Surrogate-model predictions for real and hypothetical materials:

At the ML-r²SCAN+rVV10 with HSE06 band edges level, Te on Cl's site in AgAl2Te3Cl (space group P21/m) (in the growth that favours it most) (remark: further charges may be stable) shows a defect formation energy ΔH<sub>D</sub>,q (q = 0, E<sub>F</sub> = E<sub>V</sub>) of 0.78 eV.
According to ML-r²SCAN+SOC, C22H26ZnN8O6 (space group P-1) has a spin-splitting energy ΔE (VB) of 0.00 meV.
At the ML-r²SCAN+rVV10 level, Ge2VO4F (space group P21) shows a saturation magnetization of 0.056 T.
At the ML-r2SCAN meta-GGA level, BaGeF<sub>6</sub> (barium hexafluorogermanate) (space group R-3) shows a wavenumber of the most intense infrared band of 582 cm-1.
According to ML-DFT (PBEsol), V<sub>2</sub>WSn<sub>2</sub>As<sub>4</sub> (space group C2/m) has a density of 8.20 g/cm^3.
At the ML-r2SCAN meta-GGA level, CsMgPS<sub>4</sub> (space group P2<sub>1</sub>/m) shows a universal anisotropy index A^U of 3.1.
At the ML-r2SCAN meta-GGA level, Sr<sub>2</sub>ScO<sub>3</sub>F (space group P4/nmm) shows a conduction-band effective mass parallel to the ab plane of 0.51 m0.
According to ML-r²SCAN+rVV10 shifted to the HSE06 gap, Mg<sub>6</sub>Si<sub>2</sub>SnGe<sub>3</sub>N<sub>12</sub> (space group C2/m) has a birefringence at 589 nm of 0.071.